Rough figures, taken from calculations and perturbed at random

Within approximate HSE06, the first-neighbour pair formed by a single O vacancy and an extra H atom between lattice sites in monoclinic HfO2 (remark: the atom fills the vacancy) is found to have a binding energy of the neutral pair of 3.33 eV.
A La_Al substitution paired with Zn in place of one Al atom in alpha-Al2O3 was studied in approximate HSE06, where its charge-neutral pair binding energy equals 0.82 eV.
Within approximate HSE06, Sr substituting for Zr immediately neighbouring C substituting for O in monoclinic ZrO2 in P21/c (remark: the host may rearrange around Sr_Zr(0)) is found to have a binding energy in the neutral charge state of 4.3 eV.
Substitutional Sc on the Ga site with Mg on the Ga sublattice as its nearest neighbour in wurtzite GaN in P63mc was studied in approximate HSE06, where its binding energy (positive if they attract) (between neutral defects) equals 0.12 eV.
Within approximate HSE06, fluorine on the oxygen site paired with the zirconium vacancy in zircon-type ZrSiO4 (remark: the host may rearrange around v_Zr(0)) is found to have a binding energy (positive if they attract) (between neutral defects) of 6.11 eV.
Within approximate HSE06, Ga at a site normally held by Si with Ge occupying one Si site as its nearest neighbour in 4H-SiC is found to have a binding energy evaluated at the conduction band's bottom of -0.14 eV.
Al on the Zr sublattice as a nearest neighbour of one N atom in place of a host O atom in Hf0.5Zr0.5O2 in hafnia's polar orthorhombic form, with Hf and Zr in alternate (001) planes was studied in approximate HSE06, where its binding energy of the pair in charge state -2 equals -0.11 eV.
A single N atom replacing Si with a single O interstitial as its nearest neighbour in diamond cubic Si in Fd-3m was studied in approximate HSE06, where its binding energy (positive if they attract) (N_Si(-1) + O_i(0) → N_Si–O_i(-1)) equals 1.01 eV.